Machine-learning estimates, not calculations

We ran surrogate r2SCAN+rVV10 on P-3m1 BaMg2Bi2(0001) on Fm-3m SrF2(111) and found that its W_sep is 0.6 J m⁻².
We ran surrogate r2SCAN+rVV10 on LiAlGe(110) [F-43m] deposited on Sr2SnS4(100) [Ama2] and found that its W_sep is 0.7 J m⁻².
When Mo2GaC(0001) [P63/mmc] deposited on LiPb(11-20) [R-3m] is calculated with surrogate r2SCAN+rVV10, the W_sep is 2.6 J m⁻².
We ran surrogate r2SCAN+rVV10 on Pt(100) [Fm-3m] deposited on YRh2(111) [Fd-3m] and found that its W_sep is 4.8 J m⁻².
When WP2(111) [Cmc21] deposited on AgGaTe2(101) [I-42d] is calculated with surrogate r2SCAN+rVV10 (remark: this method failed a lab check: work of separation), the W_sep is 1.2 J m⁻².
We ran surrogate r2SCAN+rVV10 on Pm-3n W(100) on P21/m NbSe3(001) and found that its W_sep is 2.8 J m⁻².
When SnO2(110) (rutile structure) with a TiAl(101) overlayer is calculated with surrogate r2SCAN+rVV10 (remark: this method failed a lab check: a work of adhesion's change between two substrates), the W_sep is 2.9 J m⁻².
We ran surrogate r2SCAN+rVV10 on Zr2InN(0001) [P63/mmc] deposited on AgAlS2(101) [I-42d] (remark: this method failed a lab check: work of separation) and found that its W_sep is 2.7 J m⁻².
When CdF2(111) [Fm-3m] deposited on Ca4Bi2O(001) [I4/mmm] is calculated with surrogate r2SCAN+rVV10, the W_sep is 0.9 J m⁻².
When Fm-3m Ni(111) on Fm-3m PbF2(111) is calculated with surrogate r2SCAN+rVV10 (remark: this method failed a lab check: work of separation), the W_sep is 1 J m⁻².
When P63/mmc Sm(0001) on Fm-3m Rb2PtCl6(111) is calculated with surrogate r2SCAN+rVV10 (remark: this method failed a lab check: work of separation), the W_sep is 2 J m⁻².
We ran surrogate r2SCAN+rVV10 on BaS3(101) [P-421m] deposited on Ge(111) [Fd-3m] and found that its W_sep is 1 J m⁻².